Machine-learning estimates, not calculations

ML-estimated r²SCAN+rVV10 predicts that Im-3m tantalum(110) on top of Pnma dicobalt silicide (001) has an ideal work of separation of 4.73 J/m^2.
ML-estimated r²SCAN+rVV10 gives Pm-3m niobium monoxide (100) on top of P-3m1 SrZn2As2(10-11) (remark: this method failed a lab check: work of separation) an ideal work of separation of 1.25 J/m^2.
ML-estimated r²SCAN+rVV10 gives Pnma palladium monosilicide (101) on top of P6_3/mmc cobalt(10-10) an ideal work of separation of 3.43 J/m^2.
ML-estimated r²SCAN+rVV10 gives P6_3/mmc Hf3Al3C5(0001) on top of Fd-3m LuIr2(111) an ideal work of separation of 3.76 J/m^2.
ML-estimated r²SCAN+rVV10 gives rhenium(0001) bonded to tantalum carbide (110) (remark: this method has passed no lab check, and failed one on pairs that react) an ideal work of separation of 5.58 J/m^2.
ML-estimated r²SCAN+rVV10 predicts that Pm-3n Nb3Te(110) on top of P4/mbm Nb3Si2(100) has an ideal work of separation of 4.6 J/m^2.
ML-estimated r²SCAN+rVV10 predicts that Pnma strontium hafnate (010) on top of Pnma cesium lead bromide (010) has an ideal work of separation of 0.98 J/m^2.
ML-estimated r²SCAN+rVV10 gives P6_3/mcm Mn5Ge3(10-10) on top of Pnma dinickel germanide (100) an ideal work of separation of 2.62 J/m^2.
ML-estimated r²SCAN+rVV10 gives P-62m palladium silicide (0001) on top of Cmcm Zr3AlN(001) an ideal work of separation of 3.62 J/m^2.
ML-estimated r²SCAN+rVV10 gives Immm LiC(112) on top of P6_3/mmc molybdenum ditelluride (0001) an ideal work of separation of 0.33 J/m^2.
ML-estimated r²SCAN+rVV10 gives Immm CsS(010) on R-3c NaNO3(0001) an ideal work of separation of 0.51 J/m^2.
ML-estimated r²SCAN+rVV10 predicts that I-42m V3S(110) on top of Fm-3m ThGe(100) has an ideal work of separation of 2.36 J/m^2.
ML-estimated r²SCAN+rVV10 gives P2_1/m tantalum trisulfide (10-1) on top of I4_1/a CaZnF4(112) (remark: this method failed a lab check: work of separation) an ideal work of separation of 0.33 J/m^2.
ML-estimated r²SCAN+rVV10 predicts that Fd-3m ZrMo2(111) on top of P-31c Ti6O(0001) has an ideal work of separation of 5.8 J/m^2.
ML-estimated r²SCAN+rVV10 predicts that P2_1/m Ir4Si5(001) on top of C2/c lanthanum niobate (010) (remark: this method failed a lab check: work of separation) has an ideal work of separation of 1.41 J/m^2.
ML-estimated r²SCAN+rVV10 gives P4/mmm iron palladium (001) on top of Fm-3m lithium chloride (100) (remark: this method failed a lab check: work of separation) an ideal work of separation of 0.65 J/m^2.